# Properties predicted by machine learning for materials that may not exist

VCr2Pd8 in R-3m by ML-r2SCAN -> resistivity times mean free path 16.4 ×10⁻¹⁶ Ω m²
perovskite-type LaRh<sub>3</sub>B by ML-r2SCAN -> resistivity times mean free path 14.7 ×10⁻¹⁶ Ω m²
V5W2Al in I4/mmm by ML-r2SCAN -> resistivity times mean free path 12.5 ×10⁻¹⁶ Ω m²
monoclinic Zn<sub>6</sub>C<sub>3</sub>ON<sub>2</sub> in C2/m by ML-r2SCAN -> resistivity times mean free path 47.4 ×10⁻¹⁶ Ω m²
Mg5Pt5Sb in P63mc by ML-r²SCAN+rVV10 -> resistivity times mean free path 23.1 ×10⁻¹⁶ Ω m²
YMgZn5Ni8Ag2 in P-3m1 by ML-r2SCAN -> resistivity times mean free path 13.9 ×10⁻¹⁶ Ω m²
monoclinic Ti<sub>8</sub>Zn<sub>2</sub>Mg in C2/m by ML-r2SCAN -> resistivity times mean free path 35.3 ×10⁻¹⁶ Ω m²
orthorhombic UScPo<sub>3</sub> in Cmcm by ML-r²SCAN+rVV10 -> resistivity times mean free path 316 ×10⁻¹⁶ Ω m²